Crystal, Space group, System, Functional, Remark, Result
CuAu(101) bonded to LaScO3(001), -, -, ML-r²SCAN+rVV10, this method failed a lab check, reversible work per unit area to separate the interface into two free surfaces 1.11 J/m2
CePtAl4Ge2, R-3m, -, ML-r2SCAN, -, B0 91 GPa
cubic NaCl(110) deposited on orthorhombic MgB4(101), -, -, ML-r²SCAN+rVV10, this method failed a lab check, work per unit area to separate the interface into two free surfaces 0.77 J/m2
interface between La3Si and a-Al2O3, -, -, ML-r2SCAN, a learned potential made the glass; this method failed a lab check, metal gate effective work function 3.33 eV
"bcc Na(110) deposited on cubic InP(100), fit 2", -, -, ML-r²SCAN+rVV10, this method failed a lab check, work per unit area to separate the interface into two free surfaces 1.22 J/m2
Zr2Ni3Ga, P63/mmc, -, ML-r2SCAN, -, electron-phonon resistivity at 300 K 60 micro-ohm cm
Hf4WN4, I4/m, -, "ML-r²SCAN, quasi-harmonic to first order", -, mean linear thermal expansion coefficient at 300 K from r2SCAN 5.7 ×10⁻⁶ K⁻¹
(010) CaBiMgTaO6 surface, P2_1, -, ML-r2SCAN, -, surface energy 1.15 J/m2
Mg4Te3Se, I-42m, -, ML-r2SCAN, -, electronic contribution to the dielectric constant from r2SCAN 4.83
SrSc2SiO6, Cmc2_1, -, ML-r2SCAN, without LO-TO splitting, highest Γ-point phonon frequency 953 cm^-1
Ga4Sn3O12, P1, -, ML-r2SCAN, -, predicted band gap Eg 2.29 eV
monolayer HfS2 contacted by Ga(010), -, -, ML-r²SCAN+rVV10, -, ideal work of separation (unrelaxed) 0.63 J/m2
orthorhombic KO(010) deposited on tetragonal Ta4N5(001), -, -, ML-r²SCAN+rVV10, this method failed a lab check, work per unit area to separate the interface into two free surfaces 1.41 J/m2
Ba2ErRuO6, Fm-3m, -, ML-r²SCAN and HSE06, -, ε(0) 24.8
Zr3TaIr8, R3m, "Zr_Ta + Ta_Zr antisite pair, charge: 0", ML-r2SCAN, -, formation energy of a close antisite pair -0.29 eV
In2AsP, R3m, Mg on In's site, ML-r²SCAN+rVV10 with HSE06 band edges, further charges may be stable, E(0/1-) - E_VBM 0.03 eV
MgGa2O4, Fd-3m, -, ML-r2SCAN, without LO-TO splitting, highest Γ-point phonon frequency 699 cm^-1
amorphous Ge38As18Te24S20, -, -, ML-r²SCAN+rVV10, a learned potential made the glass, density ρ 4.67 g/cm^3
LiMnO(AsO4), P-1, -, ML-r²SCAN+U, without LO-TO splitting, highest Γ-point phonon frequency 896 cm^-1
Pd2SiSe4, I422, -, ML-rev-vdW-DF2, -, formation energy from the elements -0.31 eV per atom
AlAs1−xSbx (x = 0.1875)/In0.25Al0.75As0.6875Sb0.3125 grown on InP(001), -, -, ML-HSE06 with spin–orbit coupling, this method failed a lab check, barrier height for electrons going from AlAs0.8125Sb0.1875 to In0.25Al0.75As0.6875Sb0.3125 0.28 eV
AlN(10-10)–Ta2B interface, -, -, ML-r²SCAN with HSE06 band edges, this method failed a lab check, n-type barrier height 2.47 eV
BaCoRhSn2, P4/nmm, -, ML-r2SCAN, -, elastic shear modulus 33.8 GPa
Fe2As4O13, P2_1/c, "point defect V_{O}⁰, O-rich", ML-r²SCAN+U, -, formation energy E_f 2.12 eV
interface between largely disordered Al3Pb and a-HfSiO4, -, -, ML-r2SCAN, a learned potential made the glass, work of separation W_sep without relaxation 0.88 J/m2
GdGa5Sn, Cmcm, -, ML-r2SCAN, -, predicted band gap Eg 0.00 eV
Ba5Ta2O9Cl2, P63/mmc, -, ML-r2SCAN, -, electronic contribution to the dielectric constant from r2SCAN 3.33
Cu2CdSiTeSe3, Cm, Mn on Cd's site, ML-DD-RSH-CAM, further charges may be stable, E(0/1-) - E_VBM 1.68 eV
(010) LaPtZn2Al surface, Imm2, -, an ML model of the study of adsorption in HSE06+D4 (starting from r²SCAN's structures), -, HSE06+D4 adsorption energy of sulfur -2.61 eV
Cu2MgSiSe3S, Cm, (010) surface, ML-r²SCAN+D4, -, surface energy 0.65 J/m2
(111) Fe2NbSi surface, Fm-3m, -, ML-r²SCAN+rVV10, -, surface energy 2.80 J/m2
Ba2MgP2, Cmc21, -, ML-r²SCAN+rVV10, -, average electron effective mass 0.44 mₑ